Values estimated by a neural network for possibly hypothetical materials (not first-principles results)

Substitutional F on the O site (FO) in Ga2O3 (space group Pccn, no. 56) (at the chemical potential limit most favorable to the defect) was studied in ML-r2SCAN with HSE06 band edges (remark: further charges may be stable), where its formation energy with Fermi level in mid gap equals -0.99 eV.
Within ML-r2SCAN+rVV10 with HSE06 band edges, H at an interstitial site (H(i)) in TeSe (space group P1, no. 1) (at the chemical potential limit most favorable to the defect) (remark: further charges may be stable) is found to have a formation energy with Fermi level in mid gap of 1.47 eV.
Cu on Hf's site in Cu2HfTe2Se (space group C2/m) (in the growth that favours it most) was studied in ML-r2SCAN with HSE06 band edges (remark: further charges may be stable), where its formation energy with Fermi level in mid gap equals 1.17 eV.
Interstitial H in SnTe (space group P213) was studied in an ML model of the study of a defect (r2SCAN+rVV10, against HSE06's band edges) (remark: further charges may be stable), where its defect's formation energy in mid-gap, under the growth that favours it equals 1.53 eV.
Within an ML model of the study of a defect (r2SCAN, against HSE06's band edges), H at an interstitial site (H(i)) in Ba2OTe (space group I-42d, no. 122) (remark: further charges may be stable) is found to have a defect's formation energy in mid-gap, under the growth that favours it of 0.52 eV.
Ag at an interstitial site (Ag(i)) in GaS (space group Pnnm, no. 58) (at the chemical potential limit most favorable to the defect) was studied in ML-r2SCAN with HSE06 band edges (remark: further charges may be stable), where its formation energy with Fermi level in mid gap equals 1.24 eV.
An O self-interstitial (O(i)) in Ac2MgMnO6 (space group Fm-3m, no. 225) (at the chemical potential limit most favorable to the defect) was studied in ML-r2SCAN with HSE06 band edges (remark: further charges may be stable), where its formation energy with Fermi level in mid gap equals 3.56 eV.
A Te antisite on the Se site (TeSe) in Ag2ZnGeSe2Te2 (space group C2, no. 5) (at the chemical potential limit most favorable to the defect) was studied in ML-r2SCAN with HSE06 band edges (remark: further charges may be stable), where its formation energy with Fermi level in mid gap equals 0.02 eV.
A Zr vacancy defect (VZr) in Ce2ZrSe5 (space group Pnma, no. 62) (at the chemical potential limit most favorable to the defect) was studied in ML-r2SCAN+rVV10 with HSE06 band edges (remark: further charges may be stable), where its formation energy with Fermi level in mid gap equals 1.29 eV.
A N vacancy defect (VN) in C9H10N4O2S (space group P-1, no. 2) (at the chemical potential limit most favorable to the defect) was studied in ML-r2SCAN+rVV10 with HSE06 band edges (remark: further charges may be stable), where its formation energy with Fermi level in mid gap equals 1.33 eV.
Substitutional Al on the As site (AlAs) in As4P5 (space group P21/m, no. 11) was studied in an ML model of the study of a defect (r2SCAN+rVV10, against HSE06's band edges) (remark: further charges may be stable), where its defect's formation energy in mid-gap, under the growth that favours it equals 1.55 eV.
Rubidium on the potassium site in K3RbTe2 (space group P-4m2) (in the growth regime where the defect forms most readily) was studied in ML-r2SCAN with HSE06 band edges (remark: further charges may be stable), where its formation energy with Fermi level in mid gap equals 0.03 eV.
A Cu vacancy defect (VCu) in BiCuSF2 (space group Cmcm, no. 63) (at the chemical potential limit most favorable to the defect) was studied in ML-r2SCAN with HSE06 band edges (remark: further charges may be stable), where its formation energy with Fermi level in mid gap equals -0.04 eV.
Within ML-r2SCAN+rVV10 with HSE06 band edges, substitutional Zn on the Al site (ZnAl) in chalcopyrite LiAlTe2 (at the chemical potential limit most favorable to the defect) (remark: further charges may be stable) is found to have a formation energy with Fermi level in mid gap of -0.04 eV.
Within ML-r2SCAN with HSE06 band edges, Ba on I's site in Ba2(PO4)I (space group Pbca) (in the growth that favours it most) (remark: further charges may be stable) is found to have a formation energy with Fermi level in mid gap of 2.22 eV.
Within ML-r2SCAN with HSE06 band edges, substitutional Er on the W site (ErW) in La6WO12 (space group R-3, no. 148) (at the chemical potential limit most favorable to the defect) (remark: further charges may be stable) is found to have a formation energy with Fermi level in mid gap of 0.38 eV.
Within an ML model of the study of a defect (r2SCAN, against HSE06's band edges), substitutional Pt on the Ag site (PtAg) in Ag2CuAsO4 (space group P1, no. 1) (remark: further charges may be stable) is found to have a defect's formation energy in mid-gap, under the growth that favours it of 1.57 eV.
La at an interstitial site (La(i)) in ordered Mg0.5Cd0.5Te (space group Pmc21, no. 26) (at the chemical potential limit most favorable to the defect) was studied in ML-r2SCAN+rVV10 with HSE06 band edges (remark: further charges may be stable), where its formation energy with Fermi level in mid gap equals 2.13 eV.
H at an interstitial site (H(i)) in Ga2Al4O9 (space group P-3c1, no. 165) was studied in an ML model of the study of a defect (r2SCAN, against HSE06's band edges) (remark: further charges may be stable), where its defect's formation energy in mid-gap, under the growth that favours it equals 1.50 eV.
Within an ML model of the study of a defect (r2SCAN+rVV10, against HSE06's band edges), P on O's site in K6ZnO4 (space group P63mc) (remark: further charges may be stable) is found to have a defect's formation energy in mid-gap, under the growth that favours it of 3.43 eV.
Within ML-r2SCAN with HSE06 band edges, an O vacancy defect (VO) in C4H9NaO7 (space group P-1, no. 2) (at the chemical potential limit most favorable to the defect) (remark: further charges may be stable) is found to have a formation energy with Fermi level in mid gap of 0.75 eV.
A Rb vacancy defect (VRb) in Rb2CuSiO4 (space group F-43m, no. 216) was studied in an ML model of the study of a defect (r2SCAN, against HSE06's band edges, with one trapped carrier's self-interaction removed) (remark: further charges may be stable), where its defect's formation energy in mid-gap, under the growth that favours it equals 0.43 eV.
Interstitial H in SiC (space group F-43m) was studied in an ML model of the study of a defect (r2SCAN, against HSE06's band edges) (remark: further charges may be stable), where its defect's formation energy in mid-gap, under the growth that favours it equals 2.38 eV.
Within ML-r2SCAN with HSE06 band edges, an O antisite on the F site (OF) in AlMoO4F (space group C2/m, no. 12) (at the chemical potential limit most favorable to the defect) (remark: further charges may be stable) is found to have a formation energy with Fermi level in mid gap of 1.87 eV.
Within ML-r2SCAN+rVV10 with HSE06 band edges, H at an interstitial site (H(i)) in LaBi3Se6 (space group P21/m, no. 11) (at the chemical potential limit most favorable to the defect) (remark: further charges may be stable) is found to have a formation energy with Fermi level in mid gap of 1.35 eV.
Within ML-r2SCAN+rVV10 with HSE06 band edges, a Se antisite on the Te site (SeTe) in ordered GeTe0.75Se0.25 (space group R3m, no. 160) (at the chemical potential limit most favorable to the defect) (remark: further charges may be stable) is found to have a formation energy with Fermi level in mid gap of 0.09 eV.
A Mg antisite on the Se site (MgSe) in BaMgSn2Se6 (space group I4/mcm, no. 140) (at the chemical potential limit most favorable to the defect) was studied in ML-r2SCAN with HSE06 band edges (remark: further charges may be stable), where its formation energy with Fermi level in mid gap equals 1.89 eV.
A P vacancy defect (VP) in GaPO4 (space group Cmcm, no. 63) (at the chemical potential limit most favorable to the defect) was studied in ML-r2SCAN with HSE06 band edges (remark: further charges may be stable), where its formation energy with Fermi level in mid gap equals 6.84 eV.
Within an ML model of the study of a defect (r2SCAN, against HSE06's band edges), Nd on Sn's site in Ag2CdSnS4 (space group Pna21) (remark: further charges may be stable) is found to have a defect's formation energy in mid-gap, under the growth that favours it of 1.75 eV.
Within ML-r2SCAN with HSE06 band edges, Na at an interstitial site (Na(i)) in ordered Hf0.5Zr0.5O2 (space group Cmmm, no. 65) (at the chemical potential limit most favorable to the defect) (remark: further charges may be stable) is found to have a formation energy with Fermi level in mid gap of 0.22 eV.
A Zn self-interstitial (Zn(i)) in ordered Mg0.2Zn0.8Se (space group P3m1, no. 156) (at the chemical potential limit most favorable to the defect) was studied in ML-r2SCAN with HSE06 band edges (remark: further charges may be stable), where its formation energy with Fermi level in mid gap equals 1.62 eV.
Within ML-r2SCAN+rVV10 with HSE06 band edges, substitutional Sb on the Sn site (SbSn) in Ag2ZnSnTe4 (space group I-4, no. 82) (at the chemical potential limit most favorable to the defect) (remark: further charges may be stable) is found to have a formation energy with Fermi level in mid gap of 0.76 eV.